Machine-learning estimates, not calculations

Calculations on cerium(001) on scandium oxide (110) with estimated r2SCAN+rVV10 (remark: this method failed a lab check: a work of adhesion's change between two substrates) yield an interface separation energy of 1.41 J m-2. With estimated r2SCAN+rVV10, we obtain for nickel monoboride (111) on top of tetragonal yttrium disilicide (103) a work of separation per unit area of 2.01 J m-2. With estimated r2SCAN+rVV10, we obtain for ruthenium(0001) on Sr-terminated SrVO3(001) (remark: this method has passed no lab check, and failed one on pairs that react) an interface separation energy of 1.27 J m-2. With estimated r2SCAN+rVV10, we obtain for YCo5(0001) on top of AuSn(0001) a work of separation per unit area of 3.12 J m-2. With estimated r2SCAN+rVV10, we obtain for pentatungsten trisilicide (110) on top of rhenium(0001) a work of separation per unit area of 5.36 J m-2. With estimated r2SCAN+rVV10, we obtain for RbHgF3(100) on top of tin(IV) fluoride (001) a work of separation per unit area of 0.23 J m-2. Calculations on sodium bromide (100) on top of Ca3BiN(100) with estimated r2SCAN+rVV10 yield a work of separation per unit area of 0.5 J m-2. Calculations on ZnPdF6(0001) on top of RbHoSe2(10-14) with estimated r2SCAN+rVV10 yield a work of separation per unit area of 1.38 J m-2.